# Approximate values from a learned model for known or invented materials (not first-principles results)

Ca<sub>2</sub>NiMg in No. 160; ML-r²SCAN+rVV10; estimated band gap: 0.0 eV
Al2Cr9Te6 in C2; ML-r²SCAN+rVV10; estimated band gap: 0.0 eV
Ge5Zn6Tb in Cmmm; ML-r2SCAN (remark: 4f levels left out); estimated band gap: 0.0 eV
Li<sub>6</sub>Ti<sub>2</sub>In<sub>2</sub>Rh<sub>3</sub>O<sub>16</sub> in No. 2; ML-r2SCAN; estimated band gap: 0.0 eV